Values estimated by a neural network for known or invented materials.

Compound & Symmetry & Case & Method & Remark & Result \\
\hline
Pnma ScAlO$_{3}$ (100) on top of Pnma CuSbS$_{2}$ (001) & - & - & ML-r2SCAN+rVV10 & this method failed a lab check & work of separation 0.71 J/m² \\
P4/mmm MnIr(110) on P4/nmm BiOF(001), fit 2 & - & - & ML-r2SCAN+rVV10 with HSE06 band edges & this method failed a lab check & electron barrier 0.77 eV \\
YScO3/BiGa0.5Y0.5O3 on GdScO3(001) & - & - & an ML model of a dielectric-dependent hybrid+SOC & this method failed a lab check & hole barrier from the first layer into the second -0.86 eV \\
LaEuMg4 & F-43m & (100) surface & ML-BEEF-vdW, on RPBE's structures & - & adsorption energy of H by BEEF-vdW -0.54 eV \\
Ce2 Ru2 Sn1 & Imm2 & - & ML-r²SCAN & - & estimated band gap 0.00 eV \\
Ag(001) on SrSnO3(001) (orthorhombic perovskite structure) & - & - & ML-r2SCAN+rVV10 & this method failed a lab check & work of separation 1.08 J/m² \\
Ag (110)/1L Bi$_{2}$Se$_{3}$ & - & - & ML-r2SCAN+rVV10 & - & unrelaxed work of separation 0.84 J/m² \\
B2 Ba1 O6 Si1 & R$\bar{3}$c & - & ML-r²SCAN & - & hole mass 2.25 m_e \\
Cs1 H2 O4 P1 & Fdd2 & - & ML-r²SCAN & - & static permittivity 5.90 \\
Mo1 O12 P4 & P$\bar{1}$ & - & ML-r2SCAN+U & - & shear modulus 27.0 GPa \\
Er2 Mn5 Pt6 Sc2 Te2 & I4/mmm & - & ML-r²SCAN & - & phonon-limited resistivity at 300 K 52 μΩ cm \\
Ge8 Mg7 Ni16 Se32 Sn1 & P1 & - & ML-HSEsol & - & energy of formation -0.58 eV/atom \\
Y$_{0.56}$Si$_{0.27}$Al$_{0.17}$O$_{1.635}$ glass & - & - & ML-r²SCAN & a learned potential made the glass & estimated gap with tail states 4.46 eV \\
Mn1 Se1 Tm1 & P6$_{3}$ & - & ML-r²SCAN & without LO-TO splitting & top optical phonon 231 cm-1 \\
Ga$_{0.79}$La$_{0.21}$O$_{1.5}$ glass & - & - & ML-r²SCAN & a learned potential made the glass & formation energy -2.55 eV/atom \\
Mo1 P2 Ti1 & P$\bar{3}$m1 & - & ML-r²SCAN & - & bulk modulus 180 GPa \\